| formula | symmetry | case | method | remark | result |
|---|---|---|---|---|---|
| InGa3Se4 | P3m1, no. 156 | point defect Se_In | ML-r2SCAN+rVV10 with HSE06 band edges | further charges may be stable | Ec − ε(+1/0) 1.21 eV |
| NbMoTe3I | Pmmn, no. 59 | - | ML-r2SCAN + spin-orbit coupling | - | linear spin-splitting coefficient of the conduction band 0.0000 eV Å |